# Neural-network predictions for known or invented materials (not calculations)

| compound | theory | remark | Ec − EF at the interface [eV] |
|---|---|---|---|
| F-43m aluminum antimonide (111)A covered by Fm-3m platinum(111), coincidence cell 2 | ML-r2SCAN+rVV10 with HSE06 band edges | this method failed a lab check | 1.01 |